ZnGaAlSiAs₄(100) surface (space group I-4, #82) by ML-BEEF-vdW, on RPBE's structures -> CH₃ adsorption energy (BEEF-vdW) 0.57 eV
ScNbRu₂(100) surface (space group Fm-3m, #225) by ML-RPBE -> E_ads(H) from RPBE -0.73 eV
PdBi₂(0001) surface (space group P-3m1, #164) by ML-RPBE -> E_ads(O) from RPBE 1.44 eV
NaH₇Zr₅O₂(10-1) surface (space group P2₁/c, #14) by ML-RPBE -> E_ads(H) from RPBE -0.41 eV
LuZr₂V₃(21-30) surface (space group P6₃/mmc, #194) by ML-DFT-r2SCAN -> energy of oxygen adsorption with the regularized-restored SCAN (r²SCAN) functional -3.65 eV
YRu₃(111) surface (space group Pm-3m, #221) by ML-DFT-r2SCAN -> E_ads of CO (r2SCAN) -2.74 eV
CaNi₄Ge₂(110) surface (space group P4₂/mnm, #136) by ML-DFT-r2SCAN -> energy of sulfur adsorption with the regularized-restored SCAN (r²SCAN) functional -2.53 eV
Ca₂IrCu₃(0001) surface (space group R-3m, #166) by ML-BEEF-vdW, on RPBE's structures -> CO adsorption energy (BEEF-vdW) -2.30 eV
W₂Si₃O₁₂(03-32) surface (space group P321, #150) by ML-RPBE -> E_ads(N) from RPBE 1.81 eV
GaHf₅O₆(131) surface (space group C2/m, #12) by an ML model of the study of adsorption in HSE06 (starting from r²SCAN's structures) -> HSE06 ΔE_ads(H) -0.73 eV
Ti2Al5W2Tl2B16 (space group R-3m), (0001) surface by ML-RPBE -> E_ads(H) from RPBE 0.31 eV
Nb₁₀Fe₃Ni₃(104) surface (space group P4/mmm, #123) by ML-RPBE -> E_ads(H) from RPBE -0.86 eV
Ti₁₂Tl₅C₈(11-20) surface (space group R3m, #160) by ML-RPBE -> RPBE-calculated adsorption energy E_ads for OH -2.00 eV
NbRuS₄(010) surface (space group Pnma, #62) by ML-DFT-r2SCAN -> energy of sulfur adsorption with the regularized-restored SCAN (r²SCAN) functional 0.56 eV
LaSbB₃(131) surface (space group Cmcm, #63) by ML-RPBE -> E_ads(S) from RPBE -1.80 eV
SnCu (space group R-3m), (0001) surface by an ML model of the study of adsorption in HSE06 (starting from r²SCAN's structures) -> ΔE_ads(CO) at the HSE06 level -0.21 eV
Mn₃S(112) surface (space group Cmcm, #63) by ML-DFT-r2SCAN -> energy of fluorine adsorption with the regularized-restored SCAN (r²SCAN) functional -1.49 eV
Mn₃GeCo(012) surface (space group Cmcm, #63) by ML-DFT-r2SCAN -> energy of fluorine adsorption with the regularized-restored SCAN (r²SCAN) functional -1.43 eV
InSb (space group F-43m), (110) surface by ML-DFT-r2SCAN -> E_ads of COOH (r2SCAN) -0.01 eV
Ba2FeReO6 (space group Fm-3m), (100) surface by ML-RPBE -> E_ads(H) from RPBE -0.38 eV
Co₄Zn₃Ge(111) surface (space group Im-3m, #229) by ML-RPBE -> E_ads(O) from RPBE 0.00 eV
Y₄SiC₂(010) surface (space group Cmcm, #63) by ML-BEEF-vdW, on RPBE's structures -> ΔE_ads of H* (DFT, BEEF-vdW) -0.90 eV
LiBiSe₂(10-14) surface (space group R-3m, #166) by an ML model of the study of adsorption in HSE06+D4 (starting from r²SCAN+rVV10's structures) -> HSE06-D4 adsorption energy of CO -0.27 eV
CsBa2VMoO8 (space group P21/c), (20-1) surface by ML-RPBE -> E_ads(H) from RPBE 0.03 eV
NiRh₃Si₄(012) surface (space group P2₁/m, #11) by an ML model of the study of adsorption in HSE06 (starting from r²SCAN's structures) -> ΔE_ads(CO) at the HSE06 level -1.19 eV
1T-chromium diselenide(0001) surface by an ML model of the study of adsorption in HSE06 (starting from r²SCAN+U's structures) -> ΔE_ads(CO) at the HSE06 level -0.32 eV
tritungsten carbide (W₃C) (space group I-4, #82), (110) surface plane by an ML model of the study of adsorption in HSE06 (starting from r²SCAN's structures) -> ΔE_ads(CO) at the HSE06 level -2.13 eV
La₂Pt₈As(010) surface (space group Amm2, #38) by an ML model of the study of adsorption in HSE06 (starting from r²SCAN's structures) -> HSE06 ΔE_ads(H) -1.07 eV
Co3Pt5 (space group P2/m), (012) surface by an ML model of the study of adsorption in HSE06+D4 (starting from r²SCAN's structures) -> HSE06-D4 adsorption energy of CO -1.80 eV
Fe₂VS₄(001) surface (space group C2/m, #12) by an ML model of the study of adsorption in HSE06 (starting from r²SCAN's structures) -> ΔE_ads(H₂O) at the HSE06 level -0.48 eV
CaCoCuGe₂(001) surface (space group I-4m2, #119) by ML-DFT-r2SCAN -> energy of fluorine adsorption with the regularized-restored SCAN (r²SCAN) functional -2.33 eV
MnRu₆Al₅(100) surface (space group Cmmm, #65) by an ML model of the study of adsorption in HSE06+D4 (starting from r²SCAN's structures) -> HSE06+D4 adsorption energy of fluorine -0.85 eV